Estimated by a model fitted to DFT

the hexagonal gallium nitride (11-20)/ruthenium diphosphide (010) interface was studied in surrogate r2SCAN+rVV10, where its W_sep equals 2.21 J m⁻².